Crystal  Space group  Case  Method  Formation enthalpy [eV]
tetragonal Cs2Mg3Cu6Sn3SeS13  P4/nmm  neutral missing sulfur atom, S-rich  ML-r²SCAN  1.35
orthorhombic Ti4BiN  Cmcm  neutral missing nitrogen atom, N-rich  ML-r²SCAN  4.18
MnZn4CuAs2N2  I4/mmm  neutral Zn vacancy, Zn-rich  ML-r2SCAN+rVV10  0.63
orthorhombic VOsN2  Pnma  neutral missing nitrogen atom, N-rich  ML-r²SCAN  0.77
Zr3Pd4In2  P-3m1  neutral Pd vacancy, Pd-rich  ML-r²SCAN  1.60
monoclinic Rb2Na4SiGe2S9  C2/m  neutral missing sulfur atom, S-rich  ML-r2SCAN+rVV10  1.69
triclinic NaLa(CrO4)2  P-1  neutral missing lanthanum atom, La-rich  ML-r²SCAN  14.72
ErHfNb6N5  I41/amd  neutral Er vacancy, Er-rich  ML-r²SCAN  4.15
rhombohedral K2Pd3SnSe6  R-3m  neutral missing potassium atom, K-rich  ML-r²SCAN  3.20
cubic PtSn  Pm-3m  neutral missing platinum atom, Pt-rich  ML-GGA-PBEsol  -0.21
monoclinic Sc3In5S12  C2/m  neutral missing sulfur atom, S-rich  ML-r²SCAN  1.96
monoclinic TiBN2  P21  neutral missing nitrogen atom, N-rich  ML-r²SCAN  3.63
NaV3Pd2F21  C2/c  neutral Na vacancy, Na-rich  ML-r2SCAN+rVV10  5.91
monoclinic LuCu2O4  C2/c  neutral missing oxygen atom, O-rich  ML-r²SCAN  2.56
orthorhombic BiAuPdSe3  P212121  neutral missing selenium atom, Se-rich  ML-r²SCAN  1.76
hexagonal Ra2AgTaO6  P63/mmc  neutral missing oxygen atom, O-rich  ML-r²SCAN  1.27
tetragonal Sr2PdH4  I4/mmm  neutral missing strontium atom, Sr-rich  ML-r2SCAN+rVV10  3.77
cubic LaAs  Fm-3m  neutral missing lanthanum atom, La-rich  ML-r²SCAN  7.03
cubic SrLaScSiO6  F-43m  neutral missing oxygen atom, O-rich  ML-r²SCAN  6.80
chalcopyrite MgGeAs2  -  neutral missing arsenic atom, As-rich  ML-r2SCAN+rVV10  2.49
Np2CN  R-3m  neutral N vacancy, N-rich  ML-r²SCAN  3.55
monoclinic TaTe2  C2/m  neutral missing tellurium atom, Te-rich  ML-r2SCAN+rVV10  2.25
tetragonal Zr2FeIr  P4/mmm  neutral missing iridium atom, Ir-rich  ML-r²SCAN  2.23
Li6Zn6SbO4(NbO4)5  P1  neutral O vacancy, O-rich  ML-r²SCAN  2.76